Surrogate-model predictions

estimated HSE06 predicts that Ca on Mo's site next to Ga on S's site in molybdenite (MoS2) (space group P63/mmc) (remark: shallow levels aren't counted) has a 0/-1 level, VBM-referenced of 0.51 eV.

ML-HSE06 gives a substitutional vanadium impurity paired with Li in an interstitial position in Si-I (remark: shallow levels aren't counted) a (0/1+) donor level above the valence band of 0.51 eV.

ML-estimated HSE06 gives a Be_Zr substitution next to substitutional Hf on the Zr sublattice in monoclinic ZrO2 (remark: shallow levels aren't counted) a +1/0 level relative to the VBM of 0.77 eV.

ML-predicted HSE06 gives substitutional Zn on the C site and one P atom in place of a host C atom side by side in 4H-SiC (space group P63mc) (remark: shallow levels aren't counted) a transition level for +1/0 relative to the VBM of 0.91 eV.

ML-predicted HSE06 predicts that Cl on O's site next to Si on Ti's site in anatase TiO2 (remark: shallow levels aren't counted) has an energy of the +8/+7 transition above the valence band top of 0.38 eV.

ML-estimated HSE06 gives C on O's site next to Mg on Si's site in orthorhombic Si2N2O (remark: shallow levels aren't counted) a 0/-1 ionization level above the VBM of 2.48 eV.

ML-estimated HSE06 predicts that P substituting for Mg adjacent to Li substituting for Mg in B1 MgO (remark: shallow levels aren't counted) has a transition level above valence band (0/-2) of 5.66 eV.

ML-estimated hybrid DFT (HSE06) gives C on O's site next to interstitial vanadium (V, which isn't a vacancy) in rutile SnO2 (space group P42/mnm) (remark: shallow levels aren't counted) a (8+/7+) level relative to the valence band maximum of 0.56 eV.

ML-estimated HSE06 predicts that the 1NN complex of the Zr_Al substitutional defect with an extra Ni atom between lattice sites in α-Al2O3 (remark: shallow levels aren't counted) has a transition level above valence band (+4/+3) of 0.3 eV.

estimated HSE06 gives a complex of Ag at a Hf site and a Mg_Hf substitution in monoclinic HfO2 (remark: shallow levels aren't counted) a -1/-2 ionization level above the VBM of 1.65 eV.

ML-estimated HSE06 predicts that a Ca atom occupying a Ga site paired with a Si_As substitution in zinc-blende GaAs (remark: shallow levels aren't counted) has a thermodynamic charge transition level (0/-1) from the valence band of 0.19 eV.

ML-estimated HSE06 gives the Be_Al-Ta_Al complex in w-AlN (remark: shallow levels aren't counted) a thermodynamic +1/0 level above the valence band of 4.08 eV.

ML-estimated HSE06 gives the Mg_Be-F_i pair in wurtzite BeO (remark: shallow levels aren't counted) a transition level above valence band (+1/0) of 1.24 eV.

surrogate HSE06 gives the Cu interstitial next to a single Y atom replacing Ga in β-Ga2O3 (remark: shallow levels aren't counted) a +2/+1 thermodynamic level (from VBM) of 1.84 eV.

ML-predicted HSE06 predicts that the nearest-neighbour configuration of S occupying one Ge site and a vacant Ge site in zinc-blende SiGe (space group F-43m) (an ordered alloy) (remark: shallow levels aren't counted) has a transition level above valence band (0/-1) of 0.73 eV.

ML-estimated HSE06 gives Nb substituting for Y beside F in place of one O atom in bixbyite Y2O3 (remark: shallow levels aren't counted) a +1/-1 ionization level above the VBM of 5.01 eV.